Estimates from a network trained on simulations for materials that may not exist (not first-principles results).

When Nb7GaPtW (space group P4) is calculated with ML-DFT (r2SCAN), the incompressibility is 203 GPa.

When MgTiIrIn (space group C2/m, monoclinic) is calculated with ML-DFT (r2SCAN), the incompressibility is 122 GPa.

When Y₄Te₂S (space group R3̄m, rhombohedral) is calculated with ML-DFT (r2SCAN), the incompressibility is 65 GPa.

When Ba₂LaNbN₄ (space group Pmn2₁, orthorhombic) is calculated with ML-DFT (r2SCAN), the incompressibility is 72 GPa.